Neural-network predictions for materials that may not exist (not first-principles results).

## β-Al₀.₅In₀.₂₅Ga₁.₂₅O₃/β-(AlₓGa₁₋ₓ)₂O₃ (x = 0.375) on β-Al₁.₅In₀.₅O₃(2̄01)
an ML model of a dielectric-dependent hybrid + SOC results
remark: this method failed a lab check
conduction band offset ΔEc (positive if lower in β-Al₀.₅In₀.₂₅Ga₁.₂₅O₃): 0.27 eV

## β-Al1.5In0.5O3/β-Ga2O3 on β-Al0.25Ga1.75O3(−201)
an ML model of a dielectric-dependent hybrid + SOC results
remark: this method failed a lab check
conduction band offset ΔEc (positive if lower in β-Al₁.₅In₀.₅O₃): -0.98 eV

## β-AlInₓGa₁₋ₓO₃ (x = 0.25)/β-Al₁.₂₅In₀.₂₅Ga₀.₅O₃ on β-Ga₂O₃(010)
an ML model of a dielectric-dependent hybrid + SOC results
remark: this method failed a lab check
conduction band offset ΔEc (positive if lower in β-AlIn₀.₂₅Ga₀.₇₅O₃): 0.13 eV

## β-AlGaO3/β-In0.25Ga1.75O3 on β-Al1.25Ga0.75O3(001)
an ML model of a dielectric-dependent hybrid + SOC results
remark: this method failed a lab check
conduction band offset ΔEc (positive if lower in β-AlGaO₃): -1.26 eV

## KₓNa₁₋ₓTaO₃ (x = 0.5)/BiGaₓSc₁₋ₓO₃ (x = 0.25) on LaAlO₃(001)
an ML model of a dielectric-dependent hybrid + SOC results
remark: this method failed a lab check
conduction band offset ΔEc (positive if lower in K₀.₅Na₀.₅TaO₃): 0.75 eV

## CaₓPb₁₋ₓHfO₃ (x = 0.5)/BaₓCa₁₋ₓSnO₃ (x = 0.5) on SrZrO₃(001)
an ML model of a dielectric-dependent hybrid + SOC results
remark: this method failed a lab check
conduction band offset ΔEc (positive if lower in Ca₀.₅Pb₀.₅HfO₃): -2.26 eV

## KₓNa₁₋ₓTaO₃ (x = 0.5)/La₀.₅Y₀.₅Ga₀.₂₅Sc₀.₇₅O₃ on SrTiO₃(001)
an ML model of a dielectric-dependent hybrid + SOC results
remark: this method failed a lab check
conduction band offset ΔEc (positive if lower in K₀.₅Na₀.₅TaO₃): 2.80 eV

## β-AlIn0.25Ga0.75O3/β-AlGaO3 on β-Al1.25Ga0.75O3(−201)
an ML model of a dielectric-dependent hybrid + SOC results
remark: this method failed a lab check
conduction band offset ΔEc (positive if lower in β-AlIn₀.₂₅Ga₀.₇₅O₃): 0.30 eV

## K₀.₅Na₀.₅Ta₀.₅Sb₀.₅O₃/BaₓSr₁₋ₓGeO₃ (x = 0.5) on K₀.₅Ag₀.₅TaO₃(001)
an ML model of a dielectric-dependent hybrid + SOC results
remark: this method failed a lab check
conduction band offset ΔEc (positive if lower in K₀.₅Na₀.₅Ta₀.₅Sb₀.₅O₃): -2.88 eV

## SrZrO₃/LaAlₓY₁₋ₓO₃ (x = 0.5) on La₀.₅Bi₀.₅InO₃(001)
an ML model of a dielectric-dependent hybrid + SOC results
remark: this method failed a lab check
conduction band offset ΔEc (positive if lower in SrZrO₃): 1.05 eV

## BiLuO₃/BaₓSr₁₋ₓHfO₃ (x = 0.5) on LaSc₀.₅In₀.₅O₃(001)
an ML model of a dielectric-dependent hybrid + SOC results
remark: this method failed a lab check
conduction band offset ΔEc (positive if lower in BiLuO₃): 1.10 eV

## PbSnO₃/BaₓPb₁₋ₓSnO₃ (x = 0.5) on SrZr₀.₇₅Hf₀.₂₅O₃(001)
an ML model of a dielectric-dependent hybrid + SOC results
remark: this method failed a lab check
conduction band offset ΔEc (positive if lower in PbSnO₃): -0.49 eV

## PbHfO₃/BaSnO₃ on SrSnO₃(001)
an ML model of a dielectric-dependent hybrid + SOC results
remark: this method failed a lab check
conduction band offset ΔEc (positive if lower in PbHfO₃): -1.37 eV

## SrZrₓTi₁₋ₓO₃ (x = 0.25)/AgNbO₃ on NdGaO₃(001)
an ML model of a dielectric-dependent hybrid + SOC results
remark: this method failed a lab check
conduction band offset ΔEc (positive if lower in SrZr₀.₂₅Ti₀.₇₅O₃): -0.71 eV

## SrHf0.75Ti0.25O3/Ba0.5Pb0.5ZrO3 on Sr0.5Pb0.5Hf0.75Sn0.25O3(001)
an ML model of a dielectric-dependent hybrid + SOC results
remark: this method failed a lab check
conduction band offset ΔEc (positive if lower in SrHf₀.₇₅Ti₀.₂₅O₃): 0.24 eV

## β-Al₀.₇₅In₀.₅Ga₀.₇₅O₃/β-Al₀.₂₅In₀.₂₅Ga₁.₅O₃ on β-AlGaO₃(2̄01)
an ML model of a dielectric-dependent hybrid + SOC results
remark: this method failed a lab check
conduction band offset ΔEc (positive if lower in β-Al₀.₇₅In₀.₅Ga₀.₇₅O₃): -0.04 eV

## KₓNa₁₋ₓTaO₃ (x = 0.5)/Sr₀.₅Ca₀.₅Sn₀.₂₅Ti₀.₇₅O₃ on Ba₀.₅Sr₀.₅TiO₃(001)
an ML model of a dielectric-dependent hybrid + SOC results
remark: this method failed a lab check
conduction band offset ΔEc (positive if lower in K₀.₅Na₀.₅TaO₃): 0.10 eV

## LaInO₃/SrₓPb₁₋ₓTiO₃ (x = 0.5) on YAlSe₃(001)
an ML model of a dielectric-dependent hybrid + SOC results
remark: this method failed a lab check
conduction band offset ΔEc (positive if lower in LaInO₃): -1.62 eV

## LaₓY₁₋ₓScO₃ (x = 0.5)/BaₓPb₁₋ₓTiO₃ (x = 0.5) on BaSnO₃(001)
an ML model of a dielectric-dependent hybrid + SOC results
remark: this method failed a lab check
conduction band offset ΔEc (positive if lower in La₀.₅Y₀.₅ScO₃): -2.73 eV

## KTaₓSb₁₋ₓO₃ (x = 0.25)/CaSnₓGe₁₋ₓO₃ (x = 0.5) on Sr₀.₅Pb₀.₅TiO₃(001)
an ML model of a dielectric-dependent hybrid + SOC results
remark: this method failed a lab check
conduction band offset ΔEc (positive if lower in KTa₀.₂₅Sb₀.₇₅O₃): 1.31 eV

## β-(AlₓGa₁₋ₓ)₂O₃ (x = 0.375)/β-Al₁.₂₅In₀.₅Ga₀.₂₅O₃ on β-Al₀.₂₅Ga₁.₇₅O₃(001)
an ML model of a dielectric-dependent hybrid + SOC results
remark: this method failed a lab check
conduction band offset ΔEc (positive if lower in β-Al₀.₇₅Ga₁.₂₅O₃): -0.22 eV

## BaSnO₃/KTaO₃ on BaSnO₃(001)
an ML model of a dielectric-dependent hybrid + SOC results
remark: this method failed a lab check
conduction band offset ΔEc (positive if lower in BaSnO₃): 0.81 eV

## β-Al1.5Ga0.5O3/β-AlIn0.25Ga0.75O3 on β-Al0.25Ga1.75O3(−201)
an ML model of a dielectric-dependent hybrid + SOC results
remark: this method failed a lab check
conduction band offset ΔEc (positive if lower in β-Al₁.₅Ga₀.₅O₃): -0.60 eV

## β-AlGaO₃/β-Lu₂O₃ on β-Ga₂O₃(2̄01)
an ML model of a dielectric-dependent hybrid + SOC results
remark: this method failed a lab check
conduction band offset ΔEc (positive if lower in β-AlGaO₃): 0.93 eV

## CaZrO₃/YAlO₃ on LaAlO₃(001)
an ML model of a dielectric-dependent hybrid + SOC results
remark: this method failed a lab check
conduction band offset ΔEc (positive if lower in CaZrO₃): 1.23 eV

## β-AlInₓGa₁₋ₓO₃ (x = 0.25)/β-Al₀.₅In₀.₂₅Ga₁.₂₅O₃ on β-Ga₂O₃(001)
an ML model of a dielectric-dependent hybrid + SOC results
remark: this method failed a lab check
conduction band offset ΔEc (positive if lower in β-AlIn₀.₂₅Ga₀.₇₅O₃): -0.34 eV

## β-(AlₓGa₁₋ₓ)₂O₃ (x = 0.375)/β-(AlₓIn₁₋ₓ)₂O₃ (x = 0.75) on β-Ga₂O₃(001)
an ML model of a dielectric-dependent hybrid + SOC results
remark: this method failed a lab check
conduction band offset ΔEc (positive if lower in β-Al₀.₇₅Ga₁.₂₅O₃): 0.18 eV

## β-Ga₂O₃/β-(AlₓGa₁₋ₓ)₂O₃ (x = 0.75) on β-Ga₂O₃(2̄01)
an ML model of a dielectric-dependent hybrid + SOC results
remark: this method failed a lab check
conduction band offset ΔEc (positive if lower in β-Ga₂O₃): 1.21 eV

## BaₓSr₁₋ₓTiO₃ (x = 0.5)/KNbₓSb₁₋ₓO₃ (x = 0.5) on Ba₀.₅Sr₀.₅TiO₃(001)
an ML model of a dielectric-dependent hybrid + SOC results
remark: this method failed a lab check
conduction band offset ΔEc (positive if lower in Ba₀.₅Sr₀.₅TiO₃): 0.72 eV

## KTaO₃/PbHfO₃ on SrHfO₃(001)
an ML model of a dielectric-dependent hybrid + SOC results
remark: this method failed a lab check
conduction band offset ΔEc (positive if lower in KTaO₃): 0.58 eV

## SrZrₓSn₁₋ₓO₃ (x = 0.75)/KₓAg₁₋ₓTaO₃ (x = 0.5) on KTa₀.₂₅Nb₀.₇₅O₃(001)
an ML model of a dielectric-dependent hybrid + SOC results
remark: this method failed a lab check
conduction band offset ΔEc (positive if lower in SrZr₀.₇₅Sn₀.₂₅O₃): -2.14 eV

## β-(AlₓIn₁₋ₓ)₂O₃ (x = 0.75)/β-(AlₓGa₁₋ₓ)₂O₃ (x = 0.625) on β-Al₀.₇₅Ga₁.₂₅O₃(010)
an ML model of a dielectric-dependent hybrid + SOC results
remark: this method failed a lab check
conduction band offset ΔEc (positive if lower in β-Al₁.₅In₀.₅O₃): 0.60 eV